Surrogate-model predictions

Fm-3m HoS(100) on P63/mmc Nb4AlC3(0001) / ML-r²SCAN+rVV10 / work per unit area to separate the interface into two free surfaces: 2.17 J/m^2